Neural-network predictions for materials that may not exist.

Calculations on 1T-cobalt ditelluride with ML-r2SCAN yield an electron-phonon resistivity at 300 K of 27 uOhm cm.
Calculations on the lead germanide PbGe₃ in P4̄m2 with ML-r2SCAN yield an electron-phonon resistivity at 300 K of 51 uOhm cm.
With ML-r2SCAN, we obtain for Zr5Ga3C in P63/mcm an electron-phonon resistivity at 300 K of 142 uOhm cm.
With ML-r2SCAN, we obtain for Tb2CdGe2 in P4/mbm an electron-phonon resistivity at 300 K of 41 uOhm cm.
With ML-r2SCAN, we obtain for Na2CuAs in P63/mmc an electron-phonon resistivity at 300 K of 46 uOhm cm.
Calculations on Nb3Zn9Ag4Pd in Pm-3m with ML-PBEsol yield an electron-phonon resistivity at 300 K of 26 uOhm cm.
With ML-PBEsol with spin–orbit coupling, we obtain for YbPa2Si2 in P-3m1 an electron-phonon resistivity at 300 K of 71 uOhm cm.
Calculations on HoSiB4 in Pm with ML-r2SCAN yield an electron-phonon resistivity at 300 K of 15 uOhm cm.
With ML-PBEsol with spin–orbit coupling, we obtain for the Zr-Sn-Al compound Zr₂SnAl₃ in P4̄m2 an electron-phonon resistivity at 300 K of 21 uOhm cm.
With ML-PBEsol with spin–orbit coupling, we obtain for Pt27Cu5 in P4/mmm an electron-phonon resistivity at 300 K of 19 uOhm cm.
Calculations on the erbium gallium sulfide Er₄GaS₂ in Cmcm with ML-r2SCAN yield an electron-phonon resistivity at 300 K of 93 uOhm cm.
With ML-r2SCAN, we obtain for the calcium nickel germanide CaNiGe in P4/nmm an electron-phonon resistivity at 300 K of 35 uOhm cm.
Calculations on AuTlSb in Pna21 with ML-r2SCAN yield an electron-phonon resistivity at 300 K of 64 uOhm cm.
Calculations on La2RhCu3As4 in P-4m2 with ML-r2SCAN yield an electron-phonon resistivity at 300 K of 42 uOhm cm.
Calculations on ordered Ba₀.₅Sr₀.₅B₂ in P6/mmm with ML-r2SCAN yield an electron-phonon resistivity at 300 K of 40 uOhm cm.
With ML-r2SCAN, we obtain for the Ba-Ga compound BaGa₂ in Imma an electron-phonon resistivity at 300 K of 56 uOhm cm.
Calculations on Y5O6 in C2/m with ML-r2SCAN yield an electron-phonon resistivity at 300 K of 40 uOhm cm.
Calculations on the palladium indium silicide Pd₅InSi in P4/mmm with ML-r2SCAN yield an electron-phonon resistivity at 300 K of 8 uOhm cm.
With ML-PBEsol with spin–orbit coupling, we obtain for the titanium scandium nitride Ti₂ScN in Cmmm an electron-phonon resistivity at 300 K of 32 uOhm cm.
With ML-r2SCAN, we obtain for YRhSi in Pnma an electron-phonon resistivity at 300 K of 51 uOhm cm.
With ML-PBEsol with spin–orbit coupling, we obtain for ordered Mg₀.₅Zn₀.₅Hf₀.₅Zr₀.₅ in P4mm an electron-phonon resistivity at 300 K of 51 uOhm cm.
With ML-PBEsol, we obtain for the La-Cu-Ga compound La₂Cu₂Ga in Immm an electron-phonon resistivity at 300 K of 87 uOhm cm.
Calculations on the Mg-Pd-Cu compound Mg₄PdCu in I422 with ML-PBEsol yield an electron-phonon resistivity at 300 K of 7 uOhm cm.
Calculations on the Zr-Sn-Cu-Al compound Zr₃SnCu₂Al₃ in P6̄2m with ML-r2SCAN yield an electron-phonon resistivity at 300 K of 54 uOhm cm.